# Values estimated by a neural network

When glassy Hf₀.₄₇Zn₀.₄₂Al₀.₁₁O₁.₅₂₅ is calculated with ML-r²SCAN (remark: a learned potential made the glass), the static dielectric constant is 16.1.
When amorphous Al49Hf26Sc25 oxynitride with 20% N is calculated with ML-r²SCAN (remark: a learned potential made the glass), the static dielectric constant is 15.2.
When glassy Hf₀.₇₃Ga₀.₂₇O₁.₈₆₅ is calculated with ML-r²SCAN (remark: a learned potential made the glass), the static dielectric constant is 17.0.
When glassy Zr₀.₅La₀.₄₃Ti₀.₀₇O₁.₇₈₅ is calculated with ML-r²SCAN (remark: a learned potential made the glass), the static dielectric constant is 24.4.
When glassy Ta₀.₅₉Si₀.₃₂Sr₀.₀₉O₂.₂₀₅ is calculated with ML-r²SCAN (remark: a learned potential made the glass), the static dielectric constant is 11.8.
When glassy Si₀.₄₁Zr₀.₃₁Nb₀.₁₉Ge₀.₀₉O₂.₀₉₅ is calculated with ML-r²SCAN (remark: a learned potential made the glass), the static dielectric constant is 10.2.
We ran ML-r²SCAN on glassy Si₀.₆₂Hf₀.₂₄Al₀.₁₄O₁.₉₃ (remark: a learned potential made the glass) and found that its static dielectric constant is 6.40.
We ran ML-r²SCAN on glassy GeCaOxNy (Ge:Ca = 62:38, O:N = 69:31) (remark: a learned potential made the glass) and found that its static dielectric constant is 11.6.
We ran ML-r²SCAN on amorphous In58Ga37Zn5 oxide (remark: a learned potential made the glass) and found that its static dielectric constant is 14.5.
When glassy Si₀.₆B₀.₂₃Ba₀.₀₉In₀.₀₈O₁.₇₅₅ is calculated with ML-r²SCAN (remark: a learned potential made the glass), the static dielectric constant is 5.55.
We ran ML-r²SCAN on amorphous Se70Ga17Sn13 oxide (remark: a learned potential made the glass) and found that its static dielectric constant is 9.1.
We ran ML-r²SCAN on amorphous Al48Ga34Zn9As9 oxide (remark: a learned potential made the glass) and found that its static dielectric constant is 9.9.
We ran ML-r²SCAN on glassy Ba₀.₆₉H₀.₃₁ (1.882 g/cm3) (remark: a learned potential made the glass) and found that its static dielectric constant is 14.5.
We ran ML-r²SCAN on glassy Ti₀.₄₇Si₀.₄₃Zn₀.₁O₁.₉ (remark: a learned potential made the glass) and found that its static dielectric constant is 11.0.
We ran ML-r²SCAN on glassy Sn₀.₃₉Mg₀.₃₆Al₀.₂₅O₁.₅₁₅ (remark: a learned potential made the glass) and found that its static dielectric constant is 12.0.
We ran ML-r²SCAN on glassy SiAlOxNy (Si:Al = 85:15, O:N = 34:66) (remark: a learned potential made the glass) and found that its static dielectric constant is 7.6.
When glassy SiBZrOxNy (Si:B:Zr = 74:22:4, O:N = 45:55) is calculated with ML-r²SCAN (remark: a learned potential made the glass), the static dielectric constant is 6.41.
We ran ML-r²SCAN on glassy Si₀.₆₉P₀.₂₄La₀.₀₇O₂.₀₈₅ (remark: a learned potential made the glass) and found that its static dielectric constant is 4.89.
We ran ML-r²SCAN on glassy Sn₀.₅₄Ge₀.₃₃Te₀.₁₃ (remark: a learned potential made the glass) and found that its static dielectric constant is 30.2.
We ran ML-r²SCAN on amorphous P38Si34Al28 oxide (remark: a learned potential made the glass) and found that its static dielectric constant is 4.38.
When glassy Ti₀.₉Al₀.₁O₁.₉₅ is calculated with ML-r²SCAN (remark: a learned potential made the glass), the static dielectric constant is 28.8.
When amorphous Zn65Ga18Sn17 oxide is calculated with ML-r²SCAN (remark: a learned potential made the glass), the static dielectric constant is 13.3.
We ran ML-r²SCAN on glassy Si₀.₄₄Te₀.₁₁Se₀.₂₆S₀.₁₉ (remark: a learned potential made the glass) and found that its static dielectric constant is 7.37.
We ran ML-r²SCAN on glassy Hf₀.₅₁Y₀.₂₈Si₀.₁₇Al₀.₀₄O₁.₈₄ (remark: a learned potential made the glass) and found that its static dielectric constant is 15.7.